Crystal	Symmetry	System	Method	Remark	Result
interface of Ca0.5Pb0.5HfO3 with KNbO3 grown on Sr0.5Pb0.5SnO3(001)	-	-	an ML model of a dielectric-dependent hybrid + spin-orbit coupling	this method failed a lab check	VBO (Ca0.5Pb0.5HfO3 − KNbO3) 0.73 eV
Ta3N5(001) covered by monoclinic HfZrO4(001) [ferroelectric hafnia (100)]	-	-	ML-r²SCAN+rVV10	this method failed a lab check	work of separation 1.99 J m⁻²
lutetium orthovanadate	No. 141	lithium interstitial defect (Li_i)	ML-r²SCAN with HSE06 band edges	further charges may be stable	charge-state transition level (0/1+) referenced to the VBM 3.70 eV
crystalline Rh3W/amorphous ZrO2 gate stack	-	-	ML-r²SCAN	a learned potential made the glass; this method failed a lab check	metal gate effective work function 4.45 eV
Sr3P3N7	No. 13	-	ML-r²SCAN	-	electron band mass 1.42 m_0
CrGe on Si(111)	-	-	ML-r²SCAN with HSE06 band edges	this method failed a lab check	barrier height Φ_Bn 0.42 eV
Pr2ZrIr	No. 123	neutral zirconium-site vacancy (V_Zr), Zr-rich	ML-r²SCAN	-	E_f 1.03 eV
TaON(100) covered by TaN(10-10) [P-62m]	-	-	ML-r²SCAN+rVV10	this method failed a lab check	work of separation 3.34 J m⁻²
non-crystalline Ge0.21Te0.09Se0.38S0.32	-	-	ML-r²SCAN	a learned potential made the glass	static dielectric constant ε_0 7.8
a-Fe0.54W0.27B0.19	-	-	ML-r²SCAN	a learned potential made the glass	mass per unit volume 11.58 g/cc
Pd	Pm-3n	dilute Ga solute	ML-r²SCAN	-	E_sol relative to the pure solute element -2.02 eV
ordered NiGaTe0.5S1.5	No. 5	hydrogen interstitial defect (H_i)	an ML model of the study of a defect (r²SCAN, against HSE06's band edges, with one trapped carrier's self-interaction removed)	further charges may be stable	defect formation energy for a midgap Fermi level, minimized over the allowed atomic chemical potentials 1.33 eV